ML estimates (not first-principles results)

orthorhombic In1 Ir1 La4 (Cmmm, #65) by ML-r2SCAN → maximum Drude plasma frequency 3.07 eV
monoclinic Cu7 Ni1 O14 Sn7 Te1 (P2/m, #10) by ML-r²SCAN+rVV10 → maximum Drude plasma frequency 2.42 eV
Ti2Ge2Ca (P4/m) by ML-r2SCAN → maximum Drude plasma frequency 2.26 eV
tetragonal Mo1 Re5 Ti4 (P4/mmm, #123) by ML-r2SCAN → maximum Drude plasma frequency 6.70 eV
Mg5Rh6P (P4/nmm) by ML-r2SCAN → maximum Drude plasma frequency 5.02 eV
tetragonal Ca1 In2 Ru1 Zr2 (P4/mmm, #123) by ML-r2SCAN → maximum Drude plasma frequency 3.33 eV
monoclinic Rh2 Si1 Zr6 (P21/c, #14) by ML-r2SCAN → maximum Drude plasma frequency 2.07 eV
orthorhombic Ba1 Ca1 Cu3 In5 Zr2 (Pmm2, #25) by ML-r2SCAN → maximum Drude plasma frequency 3.76 eV
orthorhombic Co1 Tc1 U1 (Fddd, #70) by ML-r2SCAN → maximum Drude plasma frequency 2.60 eV
orthorhombic Sr1 Te3 Th2 (Pnma, #62) by ML-r²SCAN+rVV10 → maximum Drude plasma frequency 3.53 eV
tetragonal In1 Mg3 Sc4 (I4/mmm, #139) by ML-r2SCAN → maximum Drude plasma frequency 2.86 eV
monoclinic C1 Si2 Zr6 (P21/c, #14) by ML-r2SCAN → maximum Drude plasma frequency 2.48 eV
orthorhombic Al1 Au1 La2 (Amm2, #38) by ML-r2SCAN → maximum Drude plasma frequency 3.34 eV
orthorhombic Fe16 Rh3 Ta32 W21 (Cmcm, #63) by ML-r2SCAN → maximum Drude plasma frequency 3.61 eV
orthorhombic Ga1 Ge2 La2 Mg2 Nd1 (Amm2, #38) by ML-r2SCAN → maximum Drude plasma frequency 2.11 eV
TbFe8Al4 (I4/mmm) by ML-r2SCAN → maximum Drude plasma frequency 3.68 eV
Au9ZnAl2 (P4/mmm) by ML-r2SCAN → maximum Drude plasma frequency 7.47 eV
YZr2B7RuRh17 (P1) by ML-r2SCAN → maximum Drude plasma frequency 3.35 eV
hexagonal Ag4 Ca1 Ta1 (P6/mmm, #191) by ML-r2SCAN → maximum Drude plasma frequency 4.98 eV
tetragonal Ga1 Sb1 Ti2 Zr2 (I4mm, #107) by ML-r2SCAN → maximum Drude plasma frequency 2.97 eV
tetragonal Cu1 Pt2 Sn1 (P4/mmm, #123) by ML-r2SCAN → maximum Drude plasma frequency 7.29 eV
tetragonal B1 Mo1 Ta2 (P4/mmm, #123) by ML-r2SCAN → maximum Drude plasma frequency 5.82 eV
Mg2ScZr3N6 (C2/m) by ML-r2SCAN → maximum Drude plasma frequency 4.20 eV
orthorhombic Ca3 In1 Mg1 Sc1 (Cmmm, #65) by ML-r2SCAN → maximum Drude plasma frequency 2.92 eV
tetragonal Co2 Ge1 La1 Si1 (I4mm, #107) by ML-r2SCAN → maximum Drude plasma frequency 4.11 eV
monoclinic Ge5 Nb3 (C2/c, #15) by ML-r2SCAN → maximum Drude plasma frequency 2.76 eV
orthorhombic Ge1 Si1 Sr1 Zn2 (Imm2, #44) by ML-r2SCAN → maximum Drude plasma frequency 4.67 eV
tetragonal Ga2 Te9 Zr1 (P4/mmm, #123) by ML-r2SCAN → maximum Drude plasma frequency 3.27 eV
BaMgZr4Sc4In10 (I-42m) by ML-r2SCAN → maximum Drude plasma frequency 2.72 eV
orthorhombic Ba2 Mg1 (Pnma, #62) by ML-r2SCAN → maximum Drude plasma frequency 1.79 eV
monoclinic Rh1 Zn6 (C2/c, #15) by ML-r2SCAN → maximum Drude plasma frequency 5.72 eV
monoclinic ordered MgAl1.5Ga0.5 (P2/m, #10) by ML-r2SCAN → maximum Drude plasma frequency 8.92 eV